| compound | symmetry | case | functional | surface energy per unit area [J m⁻²] |
|---|---|---|---|---|
| tetragonal ordered Hf0.75Zr2Ti2.25Al3Ge | P4_12_12 | (3 0 2) facet | ML-r2SCAN | 2.0 |
| orthorhombic Ba1 Cd1 S2 | Pnma | (1 0 0) facet | ML-r2SCAN+rVV10 | 0.7 |